Calculated results with some random noise added

{"formula": "garnet Al5O12Y3", "sg": "Ia-3d, #230", "case": "interstitial Ti (Ti_{i}) diffusion, +2 charge state, unpaired electrons: 2", "xc": "approximate DFT-r2SCAN", "migration barrier (in all three dimensions) [eV]": 1.17}
{"formula": "rutile O2Sn", "sg": "P42/mnm, #136", "case": "interstitial Mg (Mg_{i}) diffusion, +2 charge state", "xc": "approximate DFT-r2SCAN", "migration barrier (along [0 0 1]) [eV]": 0.09}
{"formula": "zinc-blende AsGa", "sg": "F-43m, #216", "case": "diffusion of the Mg_{Ga}-Vac_{Ga} complex, -4 charge state", "xc": "approximate DFT-HSE06", "remark": "The guest and the vacancy have formal charges of one sign, so they may repel, and be kept together only by the definition; In r2SCAN a form with the empty site further from the guest, or the host further rearranged, lies up to 0.2 eV below the lowest compact form; The r2SCAN search in 216 sites also met a path whose top is at only about 1.8 eV", "migration barrier (in all three dimensions) [eV]": 1.98}
{"formula": "ZrO2", "sg": "P21/c", "case": "Ni migration by the interstitial mechanism, monoclinic, charge 0", "xc": "approximate DFT-HSE06", "migration barrier (within the (1 0 0) plane) [eV]": 1.84}
{"formula": "bixbyite In2O3", "sg": "Ia-3, #206", "case": "interstitial La (La_{i}) diffusion, +3 charge state", "xc": "approximate DFT-r2SCAN", "migration barrier (in all three dimensions) [eV]": 2.27}
{"formula": "wurtzite OZn", "sg": "P63mc, #186", "case": "interstitial Ag (Ag_{i}) diffusion, +1 charge state", "xc": "approximate DFT-r2SCAN", "migration barrier (within the (0 0 1) plane) [eV]": 0.53}
{"formula": "bcc Ta", "sg": "Im-3m, #229", "case": "diffusion of the Si_{Ta}-Vac_{Ta} complex", "xc": "approximate DFT-r2SCAN", "migration barrier (in all three dimensions) [eV]": 1.29}
{"formula": "GeO2", "sg": "P3121", "case": "W migration by the interstitial mechanism, α-quartz, charge +2", "xc": "approximate DFT-r2SCAN", "remark": "r2SCAN's barrier changed by +0.51 eV from the smaller supercell to the larger, so it may not be converged in the cell's size; In r2SCAN a form with the displaced host atom further from the guest, or the host further rearranged, lies up to 0.1 eV below the lowest compact form", "migration barrier (along [0 0 1]) [eV]": 1.75}
{"formula": "BeO", "sg": "P63mc", "case": "Ca migration by the interstitial mechanism, wurtzite, charge +2", "xc": "approximate DFT-r2SCAN", "remark": "r2SCAN's barrier changed by +0.30 eV from the smaller supercell to the larger, so it may not be converged in the cell's size", "migration barrier (within the (0 0 1) plane) [eV]": 2.36}
{"formula": "BN", "sg": "P63/mmc", "case": "S migration by the interstitial mechanism, hexagonal, charge -2", "xc": "approximate DFT-r2SCAN", "migration barrier (within the (0 0 1) plane) [eV]": 1.34}
{"formula": "Sc2O3", "sg": "Ia-3", "case": "N migration by the interstitial mechanism, bixbyite, charge -3", "xc": "approximate DFT-HSE06", "remark": "In r2SCAN a form with the displaced host atom further from the guest, or the host further rearranged, lies up to 0.3 eV below the lowest compact form", "migration barrier (in all three dimensions) [eV]": 2.47}
{"formula": "zinc-blende InP", "sg": "F-43m, #216", "case": "interstitial Pt (Pt_{i}) diffusion, +1 charge state, unpaired electrons: 1", "xc": "approximate DFT-r2SCAN", "migration barrier (in all three dimensions) [eV]": 0.97}